Estimates, from a fitted model

# ML-estimated band gap [eV]; ML-estimated melting point [K]
La$_{1.32}$Ni$_{0.68}$MnO$_{4}$ | 1.3 1881
TeCl2 | 2.3 481
Cl$_{8}$Hg$_{2}$Rb$_{2}$Zr | 3.2 681
As$_{3}$I$_{7}$Ni$_{2}$Se$_{3}$ | 1.2 575
Y4Ge(SO)4 | 2.7 1823
B0.01Ga0.99As | 1.4 1428
O$_{13}$S$_{2}$Se$_{2}$Yb$_{2}$ | 3.7 1033
RbSe$_{3}$TbZn | 2.5 1448
Ag$_{3}$ErK$_{2}$Te$_{4}$ | 1.4 1159
K2TaAgO4 | 3.3 1189
Ba3Tm2(VO4)4 | 3.1 1660
CoS$_{6}$Ta$_{2}$ | 0.79 1487
Ca2GeS4 | 3.0 1472
GaAs$_{0.43}$P$_{0.57}$ | 2.0 1486
PSSb | 1.5 760
CoGe$_{3}$P$_{3}$ | 0.9 1063
PtZr2O6 | 2.5 2196
Ge$_{2}$Ru | 0.36 1514
In$_{2}$CuAgS$_{0.8}$Se$_{3.2}$ | 1.2 1154
Rb3EuFe4O12 | 0.68 1250
Br$_{6}$Rb$_{4}$Sr | 6.3 944
Cd0.7Cu0.3GeO3 | 3.3 1423
AsCs$_{3}$O$_{13}$W$_{3}$ | 3.5 1121
SbLa$_{2}$Ga$_{0.297}$Al$_{0.033}$S$_{5}$ | 1.9 1413